Surrogate-model predictions

compound  method  remark  interfacial work of separation [J/m^2]
hexagonal Ti(10-10) on monoclinic Sc2Si2O7(110)  ML-estimated r²SCAN+rVV10  this method failed a lab check: work of separation  1.92